Estimated by a model fitted to DFT

[ML-r2SCAN+rVV10] P42/mnm GeO2(100) covered by I4/mcm Ba3TiS5(001): work of separation = 0.89 J/m²
[ML-r2SCAN+rVV10] R-3m B6As(0001) on P63/mmc LiO(0001): work of separation = 5.48 J/m²
[ML-r2SCAN+rVV10] I4/m Nb21S8(110) covered by I4/mcm Ta2Si(101): work of separation = 4.4 J/m²
[ML-r2SCAN+rVV10] R-3 ZnPdF6(0001) covered by Fm-3m ZrO2(111): work of separation = 0.9 J/m²